Estimated by a model fitted to DFT

We ran estimated r2SCAN on N(Si) diffusing via V(Si) in charge state -3 in SiC (4H) and found that its kinetic barrier to long-range diffusion is 4.2 eV. When La on Al's site next to Mg on Al's site in wurtzite AlN in P63mc is calculated with ML-estimated HSE06, the binding energy of the pair in charge state +1 is 0.52 eV. We ran ML-estimated DFT-HSE06 on Cl on O's site next to interstitial vanadium (V, which isn't a vacancy) in alpha-Al2O3 in R-3c and found that its pair binding energy for Cl$_{O}^{•}$ + vanadium$_{i}$′ ⇌ (Cl$_{O}$-vanadium$_{i}$)$^{×}$ (positive if bound) is 1.24 eV. We ran surrogate r2SCAN on mobile interstitial Pt with charge 0 in ZrO2 (tetragonal) and found that its hopping barrier for long-range diffusion is 1.51 eV. When interstitial N next to interstitial N in monoclinic HfO2 is calculated with estimated HSE06 (remark: shallow levels aren't counted), the -2/-4 level, VBM-referenced is 4.1 eV. We ran ML-estimated HSE06 on a complex of Ba on the Zn site and interstitial H in zinc-blende ZnSe and found that its association energy for Ba_Zn(0) + H_i(+1) → Ba_Zn–H_i(+1) is 0.34 eV. We ran surrogate HSE06 on P replacing an O atom beside a K atom occupying a Si site in alpha-quartz SiO2 and found that its defect-pair binding energy for K_Si(-2) + P_O(0) → K_Si–P_O(-2) is 3.7 eV. We ran estimated HSE06 on the nearest-neighbour configuration of Se on the O sublattice and one B atom in place of a host Ga atom in β-Ga2O3 (remark: shallow levels aren't counted) and found that its thermodynamic charge transition level (+4/+2) from the valence band is 0.94 eV.